Machine-learned estimates follow: all values approximate what the named method would give, and none is a calculation or measurement. Some random noise has been added.

Evaluating the complex binding energy (neutral pair from neutral constituents, positive if bound) for the P-Si pair (P(O)–Si(O)) in m-hafnium oxide with ML-estimated hybrid DFT (HSE06) gives 1.0 eV.
Density functional theory with ML-estimated DFT (r2SCAN) puts the segregation energy per dopant atom for the Ge_Si substitutional defect in the interfacial region of TaAl3/Si(100) (remark: an idealized interface) at about -0.2 eV.
For an interstitial sulfur atom at an interface site in the Mo3Ge/Ge(110) stack (remark: an idealized interface), we find the ML-estimated DFT (r2SCAN) segregation energy (final minus initial energy as the dopant leaves the semiconductor interior for the best interface site) to be -1.9 eV.
The ML-estimated DFT (r2SCAN) segregation energy (energy change on moving the dopant from inside the semiconductor to its most stable interface site) for gallium on the Ge sublattice at the Ni3Si (Cu3Au type)/Ge(110) interface (remark: an idealized interface) is about -0.32 eV.
For B_Ge-Zn_Ge in diamond-cubic Ge, ML-estimated hybrid DFT (HSE06) gives the pairing energy (> 0 is attractive) for neutral pair from neutral constituents as 0.25 eV.
We consider a defect pair of the Hf interstitial and the Cu interstitial (Hf_i–Cu_i) in zinc-blende aluminium arsenide (F-43m), for which the ML-estimated hybrid DFT (HSE06) association energy for neutral defects (energy cost of separating the pair) is about 0.6 eV.
Note that the ML-estimated r²SCAN+rVV10 relaxed film-substrate work of separation for Au(001) deposited over a sheet density of 1.1e15 phosphorus atoms per cm² on NaF(001) (rock salt type) (remark: this method failed a lab check: a work of adhesion's change between two substrates) is 0.46 J m⁻².
The predicted E_bind (isolated defects minus complex) for neutral defects for the W–Bi complex (WSi–BiSi) in zinc-blende SiGe (ordered mixed crystal), using ML-estimated hybrid DFT (HSE06), is 0.9 eV.
The ML-estimated DFT (r2SCAN) functional places the best-site segregation energy for Er on Si(110) with one magnesium atom in place of a host Si atom at the interface (remark: an idealized interface) at -4.37 eV.
When the complex formed by germanium-site vanadium and silicon-site sodium in zinc-blende Si₀.₅Ge₀.₅ (alloy with ordered site occupancy) is treated with ML-estimated hybrid DFT (HSE06), the binding energy (positive if they attract) (between neutral defects) is about 2.7 eV.
The ML-estimated DFT (r2SCAN) data give the relaxed separation energy per unit area for the interface between Au(001) and YF3(111) (β-YF3 type) containing sulfur at 5.0 atoms per nm² (remark: not checked against measurements) as about 0.0 J m⁻².
Within ML-estimated hybrid DFT (HSE06), the trap binding energy (last interstitial only, all species neutral, positive if trapped) for a vacancy whose nearest neighbours include two N in diamond-cubic germanium with an extra lithium atom between lattice sites attached comes to about 2.45 eV.
The binding energy E_b for neutral defects (energy cost of separating the pair) for the nickel–phosphorus complex (Ni_Ge–P_Ge) in α-germanium, according to ML-estimated hybrid DFT (HSE06), is 1.5 eV.
The ML-estimated hybrid DFT (HSE06) data give the binding energy (positive if they attract) (between neutral defects) for Sᵢ-Zrᵢ in GaN as 3.10 eV.
Note on boron on a host lattice site sitting between the VGe2 film and the Ge(110) surface (remark: an idealized interface): segregation energy per dopant atom with ML-estimated DFT (r2SCAN) is -0.2 eV.
